Estimated by a model fitted to DFT

hexagonal Tm(0001) covered by cubic TbHg(110) | estimated r2SCAN+rVV10 | work of separation: 2.4 J/m²
TiB(101) with a Zr(0001) overlayer | estimated r2SCAN+rVV10 (remark: this method has passed no lab check, and failed one on pairs that react) | work of separation: 4.79 J/m²
tetragonal TiGa₃(001) covered by cubic NbC(100) | estimated r2SCAN+rVV10 | work of separation: 2.36 J/m²
hcp Os(101̄0) covered by cubic LaZn(111) | estimated r2SCAN+rVV10 | work of separation: 3.77 J/m²
L12 ScRh₃(110) covered by hexagonal NiAs(101̄1) | estimated r2SCAN+rVV10 | work of separation: 3.54 J/m²
rhombohedral ZnTiO₃(0001) covered by P-AuBr(001) | estimated r2SCAN+rVV10 | work of separation: 0.32 J/m²
cubic Xe(111) covered by fcc Pd(110) | estimated r2SCAN+rVV10 (remark: this method failed a lab check: work of separation) | work of separation: 0.34 J/m²
RuO₂(101) with a Nb(110) overlayer | estimated r2SCAN+rVV10 (remark: this method has passed no lab check, and failed one on pairs that react) | work of separation: 4.75 J/m²
hexagonal ZnO(101̄0) covered by monoclinic Ni₅Ge₃(110) | estimated r2SCAN+rVV10 (remark: this method failed a lab check: work of separation) | work of separation: 2 J/m²
cubic FeSi(100) covered by tetragonal WB(001) | estimated r2SCAN+rVV10 (remark: this method failed a lab check: work of separation) | work of separation: 4.54 J/m²
tetragonal Nb₄N₅(100) covered by cubic MgPd(100) | estimated r2SCAN+rVV10 | work of separation: 2.29 J/m²
tetragonal CdAs₂(100) covered by cubic Cu₃Au(111) | estimated r2SCAN+rVV10 (remark: this method failed a lab check: work of separation) | work of separation: 1.5 J/m²
tetragonal AgGaS₂(103) covered by α2-Ti₃Al(0001) | estimated r2SCAN+rVV10 (remark: this method failed a lab check: work of separation) | work of separation: 2.78 J/m²
tetragonal Th₂N₂Te(103) covered by hexagonal Ti₂AlC(0001) | estimated r2SCAN+rVV10 (remark: this method failed a lab check: work of separation) | work of separation: 2.37 J/m²
Ag(001) on Ta-ended TaN(10−11) (tungsten carbide structure) | estimated r2SCAN+rVV10 (remark: this method has passed no lab check, and failed one on pairs that react) | work of separation: 2.82 J/m²
hexagonal WC(101̄0) covered by orthorhombic LaRh(111) | estimated r2SCAN+rVV10 | work of separation: 3.19 J/m²
P63/mmc Tm(0001) on R-3m Ge4As2Te7(0001) | estimated r2SCAN+rVV10 (remark: this method failed a lab check: work of separation) | work of separation: 2.15 J/m²
I4/mmm TaNi2(110) on Fm-3m ScN(100) | estimated r2SCAN+rVV10 (remark: this method failed a lab check: work of separation) | work of separation: 2.32 J/m²
orthorhombic CaCl₂(110) covered by orthorhombic TiSi(110) | estimated r2SCAN+rVV10 (remark: this method failed a lab check: work of separation) | work of separation: 0.51 J/m²
tetragonal CoPt(101) covered by cubic LaMg(110) | estimated r2SCAN+rVV10 | work of separation: 3.51 J/m²
hexagonal Nb₂AlC(0001) covered by orthorhombic PdGe(011) | estimated r2SCAN+rVV10 | work of separation: 3.62 J/m²
cubic VN(100) covered by B2 PrMg(111) | estimated r2SCAN+rVV10 | work of separation: 1.98 J/m²
P63/mmc V2AlC(0001) on Fd-3m C(100) | estimated r2SCAN+rVV10 (remark: this method failed a lab check: work of separation) | work of separation: 5.64 J/m²
tetragonal ZrO₂(100) covered by trigonal SrSb₂O₆(101̄2) | estimated r2SCAN+rVV10 | work of separation: 2.08 J/m²